MgSe/Al₀.₁₈₇₅Ga₀.₈₁₂₅As₀.₁₂₅Sb₀.₈₇₅ heterostructure, coherently strained to (001)-oriented AlAs₀.₅₅Sb₀.₄₅ / ML-HSE06+SOC (remark: this method failed a lab check) / band offset VBM(MgSe) − VBM(Al₀.₁₈₇₅Ga₀.₈₁₂₅As₀.₁₂₅Sb₀.₈₇₅) -2.47 eV
Al₀.₇₅In₀.₂₅As/ZnTe₀.₃₁₂₅Se₀.₆₈₇₅ heterostructure, coherently strained to (001)-oriented GaAs / ML-HSE06+SOC (remark: this method failed a lab check) / band offset VBM(In₀.₂₅Al₀.₇₅As) − VBM(ZnSe₀.₆₈₇₅Te₀.₃₁₂₅) 0.09 eV
In₀.₈₁₂₅Al₀.₁₈₇₅As₀.₅P₀.₅/Al₀.₁₈₇₅Ga₀.₈₁₂₅As₀.₀₆₂₅Sb₀.₉₃₇₅ heterostructure, coherently strained to (001)-oriented InP / ML-HSE06+SOC (remark: this method failed a lab check) / band offset VBM(In₀.₈₁₂₅Al₀.₁₈₇₅As₀.₅P₀.₅) − VBM(Al₀.₁₈₇₅Ga₀.₈₁₂₅As₀.₀₆₂₅Sb₀.₉₃₇₅) -1.01 eV
Cd₀.₈₇₅Zn₀.₁₂₅S/Cd₀.₄₃₇₅Zn₀.₅₆₂₅Te heterostructure, coherently strained to (001)-oriented Cd₀.₅₆₂₅Mg₀.₄₃₇₅S / ML-HSE06+SOC (remark: this method failed a lab check) / band offset VBM(Zn₀.₁₂₅Cd₀.₈₇₅S) − VBM(Zn₀.₅₆₂₅Cd₀.₄₃₇₅Te) -1.69 eV
In₀.₆₈₇₅Ga₀.₃₁₂₅As₀.₅P₀.₅/Ga₀.₆₂₅In₀.₃₇₅As heterostructure, coherently strained to (001)-oriented Al₀.₂₅Ga₀.₇₅As / ML-HSE06+SOC (remark: this method failed a lab check) / band offset VBM(In₀.₆₈₇₅Ga₀.₃₁₂₅As₀.₅P₀.₅) − VBM(In₀.₃₇₅Ga₀.₆₂₅As) -0.19 eV
Al0.125Ga0.875As/In0.125Al0.875As on InAs0.375P0.625(001) / ML-HSE06+SOC (remark: this method failed a lab check) / band offset VBM(Al₀.₁₂₅Ga₀.₈₇₅As) − VBM(In₀.₁₂₅Al₀.₈₇₅As) 0.45 eV
GaSb/In₀.₈₁₂₅Ga₀.₁₈₇₅As₀.₈₇₅Sb₀.₁₂₅ heterostructure, coherently strained to (110)-oriented Ge / ML-HSE06+SOC (remark: this method failed a lab check) / band offset VBM(GaSb) − VBM(In₀.₈₁₂₅Ga₀.₁₈₇₅As₀.₈₇₅Sb₀.₁₂₅) 0.61 eV
In₀.₅Ga₀.₅As₀.₄₃₇₅Sb₀.₅₆₂₅/In₀.₄₃₇₅Al₀.₅₆₂₅As₀.₉₃₇₅Sb₀.₀₆₂₅ heterostructure, coherently strained to (001)-oriented GaSb / ML-HSE06+SOC (remark: this method failed a lab check) / band offset VBM(In₀.₅Ga₀.₅As₀.₄₃₇₅Sb₀.₅₆₂₅) − VBM(In₀.₄₃₇₅Al₀.₅₆₂₅As₀.₉₃₇₅Sb₀.₀₆₂₅) 0.44 eV
Ga₀.₆₂₅Al₀.₃₇₅Sb/AlSb₀.₅As₀.₅ heterostructure, coherently strained to (110)-oriented In₀.₂₆₉Ga₀.₇₃₁As / ML-HSE06+SOC (remark: this method failed a lab check) / band offset VBM(Al₀.₃₇₅Ga₀.₆₂₅Sb) − VBM(AlAs₀.₅Sb₀.₅) 0.83 eV
In₀.₂₅Ga₀.₇₅As₀.₁₈₇₅Sb₀.₈₁₂₅/In₀.₅Al₀.₅P₀.₃₁₂₅Sb₀.₆₈₇₅ heterostructure, coherently strained to (001)-oriented GaSb / ML-HSE06+SOC (remark: this method failed a lab check) / band offset VBM(In₀.₂₅Ga₀.₇₅As₀.₁₈₇₅Sb₀.₈₁₂₅) − VBM(In₀.₅Al₀.₅P₀.₃₁₂₅Sb₀.₆₈₇₅) 0.33 eV
AlAs0.25P0.75/In0.25Al0.375Ga0.375As0.25Sb0.75 on InAs(110) / ML-HSE06+SOC (remark: this method failed a lab check) / band offset VBM(AlAs₀.₂₅P₀.₇₅) − VBM(In₀.₂₅Al₀.₃₇₅Ga₀.₃₇₅As₀.₂₅Sb₀.₇₅) -0.77 eV
GaSb₀.₆₈₇₅As₀.₃₁₂₅/Cd₀.₆₂₅Mg₀.₃₇₅S₀.₂₅Se₀.₁₈₇₅Te₀.₅₆₂₅ heterostructure, coherently strained to (001)-oriented InAs / ML-HSE06+SOC (remark: this method failed a lab check) / band offset VBM(GaAs₀.₃₁₂₅Sb₀.₆₈₇₅) − VBM(Cd₀.₆₂₅Mg₀.₃₇₅S₀.₂₅Se₀.₁₈₇₅Te₀.₅₆₂₅) 1.09 eV
In₀.₅Al₀.₅As₀.₅₆₂₅P₀.₄₃₇₅/InP₀.₃₇₅As₀.₆₂₅ heterostructure, coherently strained to (001)-oriented In₀.₁₂₅Al₀.₈₇₅Sb / ML-HSE06+SOC (remark: this method failed a lab check) / band offset VBM(In₀.₅Al₀.₅As₀.₅₆₂₅P₀.₄₃₇₅) − VBM(InAs₀.₆₂₅P₀.₃₇₅) -0.08 eV
GaSb₀.₀₆₂₅As₀.₉₃₇₅/GaAs heterostructure, coherently strained to (001)-oriented InAs₀.₆₈₇₅Sb₀.₃₁₂₅ / ML-HSE06+SOC (remark: this method failed a lab check) / band offset VBM(GaAs₀.₉₃₇₅Sb₀.₀₆₂₅) − VBM(GaAs) 0.04 eV
ZnS₀.₁₂₅Se₀.₃₇₅Te₀.₅/GaSb₀.₅As₀.₅ heterostructure, coherently strained to (001)-oriented InP / ML-HSE06+SOC (remark: this method failed a lab check) / band offset VBM(ZnS₀.₁₂₅Se₀.₃₇₅Te₀.₅) − VBM(GaAs₀.₅Sb₀.₅) -0.80 eV
ZnSe/MgTe heterostructure, coherently strained to (001)-oriented CdS₀.₆₈₇₅Te₀.₃₁₂₅ / ML-HSE06+SOC (remark: this method failed a lab check) / band offset VBM(ZnSe) − VBM(MgTe) -0.05 eV
ZnTe₀.₃₁₂₅Se₀.₆₈₇₅/Zn₀.₅₆₂₅Hg₀.₄₃₇₅S heterostructure, coherently strained to (001)-oriented ZnSe / ML-HSE06+SOC (remark: this method failed a lab check) / band offset VBM(ZnSe₀.₆₈₇₅Te₀.₃₁₂₅) − VBM(Hg₀.₄₃₇₅Zn₀.₅₆₂₅S) 0.84 eV
In0.0625Al0.5Ga0.4375As/In0.625Al0.375As0.8125P0.1875 on GaAs(110) / ML-HSE06+SOC (remark: this method failed a lab check) / band offset VBM(In₀.₀₆₂₅Al₀.₅Ga₀.₄₃₇₅As) − VBM(In₀.₆₂₅Al₀.₃₇₅As₀.₈₁₂₅P₀.₁₈₇₅) -0.21 eV
Ga₀.₁₈₇₅In₀.₈₁₂₅As/AlAs heterostructure, coherently strained to (001)-oriented GaAs / ML-HSE06+SOC (remark: this method failed a lab check) / band offset VBM(In₀.₈₁₂₅Ga₀.₁₈₇₅As) − VBM(AlAs) 0.84 eV
GaP₀.₁₈₇₅As₀.₈₁₂₅/In₀.₇₅Ga₀.₂₅As₀.₂₅P₀.₇₅ heterostructure, coherently strained to (001)-oriented In₀.₇₅Al₀.₂₅As / ML-HSE06+SOC (remark: this method failed a lab check) / band offset VBM(GaAs₀.₈₁₂₅P₀.₁₈₇₅) − VBM(In₀.₇₅Ga₀.₂₅As₀.₂₅P₀.₇₅) 0.39 eV
AlSb₀.₇₅P₀.₂₅/Ga₀.₅In₀.₅As heterostructure, coherently strained to (001)-oriented GaSb / ML-HSE06+SOC (remark: this method failed a lab check) / band offset VBM(AlP₀.₂₅Sb₀.₇₅) − VBM(In₀.₅Ga₀.₅As) -0.07 eV
Ga₀.₁₂₅In₀.₈₇₅As/AlP₀.₉₃₇₅As₀.₀₆₂₅ heterostructure, coherently strained to (001)-oriented In₀.₁₂₅Al₀.₈₇₅Sb / ML-HSE06+SOC (remark: this method failed a lab check) / band offset VBM(In₀.₈₇₅Ga₀.₁₂₅As) − VBM(AlAs₀.₀₆₂₅P₀.₉₃₇₅) 0.32 eV
In0.5Al0.5As/AlAs0.8125P0.1875 on In0.375Al0.625As(001) / ML-HSE06+SOC (remark: this method failed a lab check) / band offset VBM(In₀.₅Al₀.₅As) − VBM(AlAs₀.₈₁₂₅P₀.₁₈₇₅) 0.22 eV
Ga₀.₄₃₇₅Al₀.₅₆₂₅As/In₀.₆₈₇₅Ga₀.₃₁₂₅As₀.₆₈₇₅P₀.₃₁₂₅ heterostructure, coherently strained to (001)-oriented InP / ML-HSE06+SOC (remark: this method failed a lab check) / band offset VBM(Al₀.₅₆₂₅Ga₀.₄₃₇₅As) − VBM(In₀.₆₈₇₅Ga₀.₃₁₂₅As₀.₆₈₇₅P₀.₃₁₂₅) -0.03 eV
Ga₀.₈₁₂₅In₀.₁₈₇₅P/Si₀.₄₀₆₂₅Ge₀.₅Sn₀.₀₉₃₇₅ heterostructure, coherently strained to (001)-oriented Ge / ML-HSE06+SOC (remark: this method failed a lab check) / band offset VBM(In₀.₁₈₇₅Ga₀.₈₁₂₅P) − VBM(Si₀.₄₀₆₂₅Ge₀.₅Sn₀.₀₉₃₇₅) -0.64 eV
Al₀.₄₃₇₅In₀.₅₆₂₅As/Mg₀.₈₁₂₅Hg₀.₁₈₇₅Se heterostructure, coherently strained to (001)-oriented InP / ML-HSE06+SOC (remark: this method failed a lab check) / band offset VBM(In₀.₅₆₂₅Al₀.₄₃₇₅As) − VBM(Hg₀.₁₈₇₅Mg₀.₈₁₂₅Se) 1.08 eV
Ga₀.₃₇₅Al₀.₆₂₅N/Ga₀.₈₇₅In₀.₁₂₅N heterostructure, coherently strained to (0001)-oriented AlN / ML-HSE06+SOC (remark: this method failed a lab check) / band offset VBM(Al₀.₆₂₅Ga₀.₃₇₅N) − VBM(In₀.₁₂₅Ga₀.₈₇₅N) -0.80 eV
Ga₀.₈₁₂₅In₀.₁₈₇₅N/In₀.₁₂₅Al₀.₁₂₅Ga₀.₇₅N heterostructure, coherently strained to (0001)-oriented AlN / ML-HSE06+SOC (remark: this method failed a lab check) / band offset VBM(In₀.₁₈₇₅Ga₀.₈₁₂₅N) − VBM(In₀.₁₂₅Al₀.₁₂₅Ga₀.₇₅N) 0.17 eV
Ge₀.₂₁₈₇₅Si₀.₇₈₁₂₅/Ge heterostructure, coherently strained to (110)-oriented In₀.₃₁₂₅Ga₀.₆₈₇₅P / ML-HSE06+SOC (remark: this method failed a lab check) / band offset VBM(Si₀.₇₈₁₂₅Ge₀.₂₁₈₇₅) − VBM(Ge) -0.65 eV
Ga₀.₇₅In₀.₂₅As/Ga₀.₈₁₂₅Al₀.₁₈₇₅As heterostructure, coherently strained to (001)-oriented In₀.₃₇₅Al₀.₆₂₅As / ML-HSE06+SOC (remark: this method failed a lab check) / band offset VBM(In₀.₂₅Ga₀.₇₅As) − VBM(Al₀.₁₈₇₅Ga₀.₈₁₂₅As) 0.03 eV
GaAs0.6875Sb0.3125/In0.5Ga0.5As on InP(001) / ML-HSE06+SOC (remark: this method failed a lab check) / band offset VBM(GaAs₀.₆₈₇₅Sb₀.₃₁₂₅) − VBM(In₀.₅Ga₀.₅As) 0.33 eV
Al0.3125Ga0.6875As0.6875P0.3125/Al0.4375Ga0.5625As on AlP0.625Sb0.375(001) / ML-HSE06+SOC (remark: this method failed a lab check) / band offset VBM(Al₀.₃₁₂₅Ga₀.₆₈₇₅As₀.₆₈₇₅P₀.₃₁₂₅) − VBM(Al₀.₄₃₇₅Ga₀.₅₆₂₅As) 0.02 eV